Formula	Method	Shortest nearest-neighbour distance across the interface [Å]
P-4m2 InGaAs2(100) [zincblende (110)] on P63mc AlN(11-20)	ML-r²SCAN+rVV10	2.03